Estimated by a model fitted to DFT

ML-estimated HSE06 run on rutile GeO2, sulfur–molybdenum defect pair (S_O–Mo_Ge) finished: pairing energy for (Mo_Ge–S_O)^{4+} formed from Mo_Ge^{2+} + S_O^{2+} (isolated defects minus complex) = -0.93 eV
ML-predicted HSE06 run on hexagonal La2O3, fluorine–copper defect pair (F_O–Cu_La) (remark: shallow levels aren't counted) finished: charge-state transition level (-/0) referenced to the VBM = 1.72 eV